Within ML-r²SCAN+rVV10 with HSE06 band edges, the CoSi2 (111)–arsenene monolayer interface (remark: this method failed a lab check) is found to have an n-SBH of 0.83 eV. N on Ga's site in Ga3AlN4 in P-43m was studied in ML-r²SCAN with HSE06 band edges (remark: further charges may be stable), where its (+1/0) CTL above the VBM equals 2.08 eV. Within ML-DFT (r2SCAN), HfBe on amorphous SiO2 (remark: a learned potential made the glass; this method failed a lab check) is found to have an effective metal work function of 3.73 eV. Within ML-DFT (r2SCAN), the (001) face of PbIn2S4 (lead indium sulfide) in Pnma is found to have a specific surface energy of 0.39 J/m^2. Within ML-r²SCAN+rVV10 with HSE06 band edges, monolayer SnSe2 on Ti(10-11) (remark: this method failed a lab check) is found to have an n-SBH of 0.39 eV. Within ML-r²SCAN with HSE06 band edges, HfNi2Si2/BAs (001) (remark: this method failed a lab check) is found to have an n-SBH of 1.34 eV. Within ML-r²SCAN with HSE06 band edges, a Pm-on-Pb substitution in CaPb3S4 (calcium lead sulfide) in Pm-3m (optimal growth conditions for forming the defect) (remark: further charges may be stable) is found to have a formation energy with the Fermi level at midgap of -0.19 eV. a-Si0.75La0.1Ca0.08Na0.07O1.765 was studied in ML-r²SCAN+rVV10 (remark: a learned potential made the glass), where its formation energy per atom (E_form) equals -3.07 eV atom⁻¹.